(01-1) Ag<sub>3</sub>InO<sub>4</sub> surface in P-1 by ML-r2SCAN meta-GGA -> surface energy 0.79 J/m2
Ca<sub>5</sub>Co<sub>2</sub>O<sub>16</sub>Tl<sub>2</sub>V<sub>4</sub> in Cmc2<sub>1</sub> by ML-r²SCAN+U -> formation energy from the elements -2.50 eV per atom
Mg(0001) (P6<sub>3</sub>/mmc)/AlSb(111)A (F-43m) junction, fit 2 by ML-r²SCAN+rVV10 (remark: this method failed a lab check) -> W<sub>sep</sub> 1.02 J/m2
GaMgO<sub>4</sub>Rh in P4<sub>1</sub>22 by ML-HSE06 hybrid DFT -> predicted E<sub>g</sub> 3.54 eV